ML-r²SCAN predicts that Ba<sub>7</sub>Ca<sub>9</sub>Cu<sub>3</sub>Sr<sub>4</sub> (P2<sub>1</sub>, monoclinic) has an estimated band gap of 0.0 eV.
ML-r²SCAN+rVV10 gives RuSr<sub>2</sub>Tc<sub>2</sub> (Immm, orthorhombic) an estimated band gap of 0.0 eV.
ML-r²SCAN predicts that IrNi<sub>2</sub>Rh (I-4m2, tetragonal) has an estimated band gap of 0.0 eV.
ML-r²SCAN+rVV10 predicts that La7V6Se7 (P4/mmm) has an estimated band gap of 0.0 eV.